# ML estimates for real and hypothetical materials

ML-r2SCAN+rVV10 run on AgAl₂PTe₂ (I-4m2), neutral silver vacancy, under silver-rich conditions finished: energy of formation = 0.09 eV
ML-r2SCANh run on Ho2ScAl3Zn6S15 (P1), neutral S vacancy, S-rich finished: energy of formation = 3.59 eV
ML-r²SCAN run on Bi₄Nb₂O₁₁ (P-1), neutral niobium vacancy, under niobium-rich conditions finished: energy of formation = 13.30 eV
ML-r²SCAN run on Ba8Zn5B4 (Cmmm), neutral Zn vacancy, Zn-rich finished: energy of formation = 0.44 eV
ML-r²SCAN run on Hf₁₂PC₇ (R-3c), neutral carbon vacancy, under carbon-rich conditions finished: energy of formation = 2.45 eV
ML-r²SCAN run on Li₂AcInSe₄ (Ama2), neutral selenium vacancy, under selenium-rich conditions finished: energy of formation = 2.45 eV
ML-r2SCAN+rVV10 run on AlCdGaSe₄ (P-1), neutral selenium vacancy, under selenium-rich conditions finished: energy of formation = 2.60 eV
ML-r²SCAN run on Al₂BN₃ (R3m), neutral nitrogen vacancy, under nitrogen-rich conditions finished: energy of formation = 4.77 eV